Predictions of a model fitted to DFT for real and hypothetical materials (not simulated directly).

[an ML model of the study of a defect (r²SCAN, against HSE06's band edges, with one trapped carrier's self-interaction removed)] Zn2SiO4 (zinc silicate) in I-42d, Si-site Al (remark: further charges may be stable): defect formation energy at mid-gap under the most favorable growth conditions = 1.48 eV
[ML-r²SCAN with HSE06 band edges] Na3AgO2 in Ibam, O-site F, in the growth environment that most promotes this defect (remark: further charges may be stable): formation energy for EF in the middle of the band gap = 1.83 eV
[an ML model of the study of a defect (r²SCAN, against HSE06's band edges)] Mg2Si (magnesium silicide) in Fm-3m, interstitial H atom (remark: further charges may be stable): defect formation energy at mid-gap under the most favorable growth conditions = 1.40 eV
[an ML model of the study of a defect (r²SCAN+rVV10, against HSE06's band edges)] Sr3Al2As4 in C2/c, interstitial H atom (remark: further charges may be stable): defect formation energy at mid-gap under the most favorable growth conditions = 1.03 eV